Estimates, from a fitted model

Columns: ML-estimated band gap [electron volts]; ML-estimated thermal conductivity [W/(cm K)]; ML-estimated static permittivity; ML-estimated bulk modulus B [GPa]; ML-estimated formation enthalpy [eV/atom]
PdSe₀.₃S₀.₇ = 0.78 0.049 17.0 112 -0.36
Pb₀.₈Cd₀.₂I₂ = 2.53 0.0037 17.5 15.9 -0.60
Na2In2SnS6 = 2.65 0.014 9.7 24.0 -0.90
BaNiSeO = 0.77 0.021 17.9 50 -1.72
Cs₃Bi₀.₅₈Sb₁.₄₂Cl₉ = 2.81 0.0032 11.9 14.4 -1.59
ZrNCl₀.₉F₀.₁ = 2.83 0.059 15.2 53 -2.15
Ga1.29Cu0.71S2.7 = 1.60 0.031 9.9 63 -0.76
Na₃YO₄ = 3.96 0.039 9.9 73 -2.23